Estimates for ideal, clean interfaces

When tetragonal CrO<sub>2</sub>(101) on tetragonal SrAu<sub>2</sub>O<sub>4</sub>(110) is calculated with ML-estimated r2SCAN+rVV10 (remark: this method failed a lab check: work of separation), the work of separation W<sub>sep</sub> is 2.82 J m-2.

When orthorhombic La<sub>4</sub>O<sub>4</sub>Se<sub>3</sub>(100) on trigonal La<sub>2</sub>O<sub>3</sub>(0001) is calculated with ML-estimated r2SCAN+rVV10, the work of separation W<sub>sep</sub> is 0.68 J m-2.

We ran ML-estimated r2SCAN+rVV10 on cubic TbHg(111) on tetragonal CoPt(100) and found that its work of separation W<sub>sep</sub> is 4.03 J m-2.

We ran ML-estimated r2SCAN+rVV10 on hexagonal AuSn(0001) on rhombohedral Sr<sub>2</sub>NBr(10-14) (remark: this method failed a lab check: work of separation) and found that its work of separation W<sub>sep</sub> is 1.2 J m-2.

We ran ML-estimated r2SCAN+rVV10 on P63/mmc Zr(0001) on Cc Ga2S3(010) (remark: this method failed a lab check: work of separation) and found that its work of separation W<sub>sep</sub> is 2.32 J m-2.

We ran ML-estimated r2SCAN+rVV10 on cubic BaMoO<sub>3</sub>(100) on β′-TaRu(101) and found that its work of separation W<sub>sep</sub> is 3.13 J m-2.

When P-43n Ag3PO4(100) on I41/amd TiO2(112) is calculated with ML-estimated r2SCAN+rVV10, the work of separation W<sub>sep</sub> is 0.86 J m-2.

We ran ML-estimated r2SCAN+rVV10 on TiAl(101) on top of LiTaO<sub>3</sub>(10−10) (remark: this method failed a lab check: a work of adhesion's change between two substrates) and found that its work of separation W<sub>sep</sub> is 2.04 J m-2.

When Al<sub>3</sub>Sc(111) on top of LiYF<sub>4</sub>(101) is calculated with ML-estimated r2SCAN+rVV10 (remark: this method failed a lab check: a work of adhesion's change between two substrates), the work of separation W<sub>sep</sub> is 0.51 J m-2.

When cubic CdS(110) on cubic SrS(100) is calculated with ML-estimated r2SCAN+rVV10, the work of separation W<sub>sep</sub> is 0.45 J m-2.

We ran ML-estimated r2SCAN+rVV10 on rhombohedral Ti<sub>8</sub>C<sub>5</sub>(01-12) on orthorhombic MoO<sub>3</sub>(100) (remark: this method failed a lab check: work of separation) and found that its work of separation W<sub>sep</sub> is 2.73 J m-2.

We ran ML-estimated r2SCAN+rVV10 on cubic RuAl(100) on hexagonal BaAg<sub>5</sub>(0001) and found that its work of separation W<sub>sep</sub> is 2.96 J m-2.